# Properties predicted by machine learning for real and hypothetical materials

| crystal | space group | theory | result |
|---|---|---|---|
| monoclinic ZrSnW2N6 | #15 | ML-r2SCAN+rVV10 | hole effective mass mh* 1.52 m₀ |
| TlNa2BSe3 | Pmmn | ML-r2SCAN+rVV10 | hole effective mass mh* 0.84 m₀ |
| POF3 | P212121 | ML-r2SCAN+rVV10 | hole effective mass mh* 11.6 m₀ |
| monoclinic NaAlSi2H12C3N28 | #7 | an ML model of a calculation of effective masses (r2SCAN on HSE06's structure, without spin-orbit coupling) | direction-averaged hole mass 10.2 m₀ |
| PdIrF6 | R-3 | ML-DFT (r2SCAN) | hole effective mass mh* 4.8 m₀ |
| trigonal MgBeInAsTe2 | #147 | ML-r2SCAN+rVV10 | hole effective mass mh* 0.61 m₀ |
| monoclinic C6H6LiNO4 | #14 | ML-r2SCAN+rVV10 | hole effective mass mh* 9.7 m₀ |
| triclinic Ba3Ca3Mg2Br4Cl12 | #2 | ML-r2SCAN+rVV10 | hole effective mass mh* 4.7 m₀ |
| orthorhombic TlNa3As4O12·4H2O | #44 | ML-DFT (r2SCAN) | hole effective mass mh* 10.6 m₀ |
| monoclinic Cs6Nb2GaAuSe10 | #9 | ML-r2SCAN+rVV10 | hole effective mass mh* 8.9 m₀ |
| BaB2O4 | C2/c | ML-r2SCAN+rVV10 | hole effective mass mh* 4.1 m₀ |
| monoclinic rubidium hexatitanate (Rb2Ti6O13) | #12 | ML-DFT (r2SCAN) | hole effective mass mh* 8.3 m₀ |
| triclinic potassium orthogermanate (K4GeO4) | #2 | ML-DFT (r2SCAN) | hole effective mass mh* 16.2 m₀ |
| monoclinic Na2BaSnTeS3 | #8 | ML-r2SCAN+rVV10 | hole effective mass mh* 0.93 m₀ |
| tetragonal Na2HgPu2O7 | #139 | ML-DFT (r2SCAN) | hole effective mass mh* 4.1 m₀ |
| triclinic Ba2RaSrHg2F16 | #2 | ML-DFT (r2SCAN) | hole effective mass mh* 13.5 m₀ |